Within ML-r2SCAN+rVV10 with HSE06 band edges, a body-centered cubic Ta(100) contact on tetragonal In$_2$S$_3$(001) (remark: this method failed a lab check) is found to have a Φ$_{Bn}$ of 0.10 eV.
a body-centered cubic W(111) contact on monoclinic ZnSiO$_3$(100) was studied in ML-r2SCAN+rVV10 with HSE06 band edges (remark: this method failed a lab check), where its Φ$_{Bn}$ equals 1.34 eV.
C2/m Ni3Sn4(100) on F-43m ZnS(110) was studied in ML-r2SCAN+rVV10 with HSE06 band edges (remark: this method failed a lab check), where its Φ$_{Bn}$ equals 1.58 eV.
Within ML-r2SCAN+rVV10 with HSE06 band edges, a face-centered cubic Pt(100) contact on rhombohedral La$_4$Ti$_3$O$_{12}$(0001) (remark: this method failed a lab check) is found to have a Φ$_{Bn}$ of 1.26 eV.